Values estimated by a neural network for real and hypothetical materials (not calculations)

We ran ML-r2SCAN+rVV10 on a-PSeS (atomic ratio P:Se:S = 6:9:85) (remark: a learned potential made the glass) and found that its modulus of elasticity is 10.6 GPa.
When a-HfGeSbS (atomic ratio Hf:Ge:Sb:S = 22:40:23:15) is calculated with ML-r2SCAN+rVV10 (remark: a learned potential made the glass), the modulus of elasticity is 64 GPa.
When amorphous Si66Ca23Al11 oxide is calculated with ML-r2SCAN+rVV10 (remark: a learned potential made the glass), the modulus of elasticity is 70 GPa.
When CoMoBP metallic glass (atomic ratio Co:Mo:B:P = 65:9:5:21) is calculated with ML-r2SCAN (remark: a learned potential made the glass; the modulus is about 15% above a fully relaxed glass's), the modulus of elasticity is 174 GPa.
We ran ML-r2SCAN+rVV10 on amorphous Si54In10Se36 (remark: a learned potential made the glass) and found that its modulus of elasticity is 50.2 GPa.
When FeCoHf metallic glass (atomic ratio Fe:Co:Hf = 48:29:23) is calculated with ML-r2SCAN (remark: a learned potential made the glass; the modulus is about 15% above a fully relaxed glass's), the modulus of elasticity is 135 GPa.
We ran ML-r2SCAN on CoPC metallic glass (atomic ratio Co:P:C = 84:9:7) (remark: a learned potential made the glass; the modulus is about 15% above a fully relaxed glass's) and found that its modulus of elasticity is 158 GPa.
We ran ML-r2SCAN+rVV10 on a-Zr–Ta–Si–O (14.3 at.% Zr, 8.9 at.% Ta, 8.6 at.% Si and 68.2 at.% O) (remark: a learned potential made the glass) and found that its modulus of elasticity is 96 GPa.